crystal; space group; theory; total infrared intensity [km/mol]
Ba2Au2O5 (barium gold oxide); P21/c; ML-r2SCAN meta-GGA; 4325
Ca6TiO8 (calcium titanium oxide); Fm-3m; ML-PBEsol+U; 12157
Na3AlP2O8; P1; ML-r2SCAN meta-GGA; 7269
Hf3SnO8 (hafnium tin oxide); P-43m; ML-r2SCAN meta-GGA; 11431
Y3CrS6; R-3; ML-r2SCAN and HSE06; 5308
Mg2Bi2O7 (magnesium bismuth oxide); C2/m; ML-r2SCAN meta-GGA; 7606
Cs2YLuPb2C2O12; P3m1; ML-r2SCAN and HSE06; 16289
C8H10F2MnP4O2; C2/c; ML-r2SCAN+rVV10 and HSE06; 3902